The following values are all machine-learning estimates of the named functional's results, rather than calculations or measurements. Some random noise has been added.

Here the relaxed separation work for a film of Cu(001) on CaF2(111) (fluorite structure) with 5.2e14 atoms/cm² of B at the interface (remark: this method failed a lab check: a work of adhesion's change between two substrates) is given by ML-predicted r2SCAN+rVV10 as 0.7 J/m².
We consider a layer of CuPd(110) on a substrate of YF3(001) (β-YF3 structure) with 0.57 ML of H sandwiched between them (remark: not checked against measurements), for which the ML-predicted r2SCAN relaxed separation work is 0.4 J/m².
The entry for Mo(110) deposited over O at 1/3 monolayer coverage on TiN(110) (rock salt structure) (remark: not checked against measurements) records the ML-predicted r2SCAN film-substrate work of separation (including relaxation, with the impurity remaining on the surface where it is more stable) as 1.90 J/m2.
For reference, the ML-predicted r2SCAN relaxed separation work (lower of the values for leaving the impurity on the film or on the substrate) for Li(110) on ZrN(001) (rock salt structure) with 8.6 N atoms per square nanometre where the two meet (remark: not checked against measurements) is about 2.2 J/m2.
Using ML-predicted r2SCAN+rVV10, we find that the film-substrate work of separation (including relaxation, with the impurity remaining on the surface where it is more stable) for AgMg(110) on CuAl2-type W2B(101) with 2.5 N atoms per square nanometre trapped beneath the film (remark: this method has passed no lab check, and failed one on pairs that react) is about 2.8 J/m².
Within the ML-predicted r2SCAN approximation, the relaxed work of separation (cost per unit area of detaching the film, with the impurity on the more favourable face) for Tl(0001) deposited over a sheet density of 1.3e15 B atoms per cm² on ζ-Fe2N-type Mo2C(110) (remark: not checked against measurements) takes the value 0.6 J/m².
